# Properties predicted by machine learning for materials that may not exist

Q: What does ML-r2SCAN meta-GGA give for amorphous Hf65Zr26Ti9 oxide (remark: a learned potential made the glass)?
A: The static dielectric constant is 21.1.

Task: estimate the ML-r2SCAN meta-GGA result for a-Al₀.₃₁Zr₀.₂₉Mg₀.₂₂Hf₀.₁₈O₁.₅₀₆N₀.₀₇₉ (remark: a learned potential made the glass).
Answer: static dielectric constant 15.9